Machine-learning estimates, not calculations

## orthorhombic ScGe(111) on orthorhombic Pd2B(101)
ML-estimated r2SCAN+rVV10 results
W_sep: 2.73 J/m²

## orthorhombic ScGe(010) on cubic HoTl(110)
ML-estimated r2SCAN+rVV10 results
W_sep: 1.77 J/m²

## Pnma Ni2Si(001) on Cmcm YGe(010)
ML-estimated r2SCAN+rVV10 results
W_sep: 2.95 J/m²

## cubic LuNiSb(100) on cubic BP(100)
ML-estimated r2SCAN+rVV10 results
W_sep: 2.74 J/m²

## Pm-3m Ni3Si(110) on P3121 GeO2(10-10)
ML-estimated r2SCAN+rVV10 results
remark: this method failed a lab check: work of separation
W_sep: 2.79 J/m²

## Zr(0001) on top of Sc-ended aluminium diboride-structured ScB2(0001)
ML-estimated r2SCAN+rVV10 results
remark: this method has passed no lab check, and failed one on pairs that react
W_sep: 3.08 J/m²

## I4/mmm In(110) on Fm-3m LaSb(100)
ML-estimated r2SCAN+rVV10 results
W_sep: 0.89 J/m²

## cubic MgPd(100) on orthorhombic CoGe2(201)
ML-estimated r2SCAN+rVV10 results
W_sep: 2.72 J/m²

## Im-3m Fe(100) on P63/mmc Pt2B(10-10)
ML-estimated r2SCAN+rVV10 results
W_sep: 4.18 J/m²

## cubic ZrB12(111) on trigonal Ti6O(0001)
ML-estimated r2SCAN+rVV10 results
W_sep: 8.55 J/m²

## hexagonal VB2(10-12) on hexagonal NiSb(10-11)
ML-estimated r2SCAN+rVV10 results
W_sep: 3.76 J/m²

## Ru(0001) on top of CuAl2-structured Ni2B(112)
ML-estimated r2SCAN+rVV10 results
remark: this method has passed no lab check, and failed one on pairs that react
W_sep: 4.72 J/m²